Values estimated by a neural network for possibly hypothetical materials (not first-principles results).

Q: What does ML-r2SCAN, from the Fermi surface give for Pd3Ag2H in Imm2?
A: The mean intraband plasma frequency is 5.50 eV.

Task: estimate the ML-HSE result for Cd$_{2}$Y$_{2}$Se$_{5}$ in Pm.
Answer: estimated band gap 1.94 eV

Q: What does ML-RPBE give for the (103) surface of NdFe2Ga2 in I4/mmm?
A: The OH adsorption energy using the revised PBE functional of Hammer, Hansen and Nørskov is -0.87 eV.

Task: estimate the ML-r²SCAN result for Co with Ba in solid solution (500 K).
Answer: free energy of grain boundary segregation -2.22 eV

Q: What does ML-r2SCAN+U+rVV10 give for CaYFe$_{2}$O$_{6}$ in Pmn2$_{1}$?
A: The E$_{f}$ is -2.57 eV/atom.

Q: What does an ML model of the study of adsorption in HSE06 (starting from r2SCAN's structures) give for the Ti$_{4}$Mn$_{5}$Al(2$\bar{1}$1) surface in P$\bar{1}$?
A: The O adsorption energy (HSE06) is -2.69 eV.

Task: estimate the ML-HSE06 + SOC result for In0.5625Ga0.4375As/AlAs0.75Sb0.25 on In0.875Al0.125P(001) (remark: this method failed a lab check).
Answer: VBO (first layer relative to the second layer) 0.24 eV

Q: What does ML-r2SCAN+rVV10 with HSE06 band edges give for a rhombohedral Ba$_{2}$NF(01$\bar{1}$2)/cubic CaF$_{2}$(111) junction?
A: The VBO (film relative to the substrate) is 6.97 eV.